Estimated by a model fitted to DFT

| Formula | Method | Work of interfacial separation [J m-2] |
|---|---|---|
| P6/mmm AlB2(0001) on Pm-3m ErMg(100) | ML-estimated r2SCAN+rVV10 | 3.9 |
| MgBr2(0001) (P-3m1) deposited on SrGa2Te4(110) (Cccm) | ML-estimated r2SCAN+rVV10 | 0.14 |